Surrogate-model predictions

[ML-estimated HSE06] hafnon, HfSiO4, nearest-neighbor pair of a Mn interstitial and Ge on the Si site (remark: shallow levels aren't counted): ε(+2/+1) − E_V = 3.07 eV
[ML-HSE06] alpha-Al2O3 (R-3c), complex of a Hf_Al substitution and a copper interstitial: binding energy (positive if they attract) (Hf_Al(-1) + Cu_i(+1) → Hf_Al–Cu_i(0)) = 2.08 eV
[estimated HSE06] cubic In2O3, Sr_In-Zn_In pair (remark: shallow levels aren't counted): transition level above valence band (0/-1) = 1.26 eV
[surrogate HSE06] hexagonal La2O3, vacant La site as a nearest neighbour of an interstitial C atom (remark: shallow levels aren't counted): ε(+3/+1) above the valence band maximum = 0.88 eV